Task: estimate the ML-r2SCAN+rVV10 result for Si2N2O(110) (Cmc21) with a PbTe(111) (Fm-3m) overlayer (remark: this method failed a lab check).
Answer: work of separation 0.9 J/m²

Task: estimate the ML-r2SCAN result for AuLu/a-ZrO2 (remark: a learned potential made the glass).
Answer: unrelaxed work of separation 3.4 J/m²

Q: What does ML-HSE06 give for AgCu2Cl6 (P-1)?
A: The predicted band gap is 1.1 eV.

Q: What does ML-r2SCAN+rVV10 with HSE06 band edges give for an AgYTe2(101) (P-421m)/SiO2(01-11) (P3221) stack?
A: The valence offset (film less substrate) is 4.2 eV.